Estimates for ideal, clean interfaces

| Crystal | Theory | Remark | Result |
|---|---|---|---|
| Ti8C5 (0001)/cubic zirconia (111) junction | ML-estimated r2SCAN+rVV10 | this method failed a lab check: work of separation | interface separation energy 3.84 J m⁻² |
| Y6WO12 (10-11)/strontium sulfide (100) junction | ML-estimated r2SCAN+rVV10 | - | interface separation energy 0.78 J m⁻² |
| cobalt monosilicide (110)/LaNi2 (110) junction | ML-estimated r2SCAN+rVV10 | - | interface separation energy 3.45 J m⁻² |
| CuPd (110) bonded to lanthanum phosphate (010) | ML-estimated r2SCAN+rVV10 | this method failed a lab check: a work of adhesion's change between two substrates | work of interfacial separation per unit area 0.74 J m⁻² |
| Gd2BiO2 (001)/vanadium diboride (10-12) junction | ML-estimated r2SCAN+rVV10 | - | interface separation energy 2.95 J m⁻² |
| ThRh3 (111)/silica (101) [P4_12_12] junction | ML-estimated r2SCAN+rVV10 | this method failed a lab check: work of separation | interface separation energy 2.62 J m⁻² |
| neodymium hexaboride (111)/molybdenum diselenide (0001) junction | ML-estimated r2SCAN+rVV10 | this method failed a lab check: work of separation | interface separation energy 0.47 J m⁻² |
| iron (110) bonded to potassium chloride (110) | ML-estimated r2SCAN+rVV10 | this method failed a lab check: a work of adhesion's change between two substrates | work of interfacial separation per unit area 0.63 J m⁻² |
| neodymium oxychloride (001)/magnesium oxide (100) junction | ML-estimated r2SCAN+rVV10 | - | interface separation energy 0.36 J m⁻² |
| lanthanum tristannide (100)/zirconium nitride (100) junction | ML-estimated r2SCAN+rVV10 | - | interface separation energy 2.14 J m⁻² |
| titanium diboride (10-12)/palladium (111) junction | ML-estimated r2SCAN+rVV10 | - | interface separation energy 4.43 J m⁻² |
| P63/mmc Co(0001) on Pm-3m LaPb3(100) | ML-estimated r2SCAN+rVV10 | - | interface separation energy 2.53 J m⁻² |